Machine-learning estimates for materials that may not exist (not calculations):

Task: estimate the ML-r2SCAN+rVV10 result for AlGaO8V2 in No. 190.
Answer: formation energy -2.58 eV per atom

Q: What does ML-vdW-DF3-opt2 give for AsBrCaMg in No. 51?
A: The formation energy is -1.32 eV per atom.

Q: What does ML-r2SCAN+rVV10 give for BiCoLaSn2 in No. 6?
A: The formation energy is -0.41 eV per atom.

Task: estimate the ML-r2SCAN result for La3AsO3 in C2/m.
Answer: formation energy -3.13 eV per atom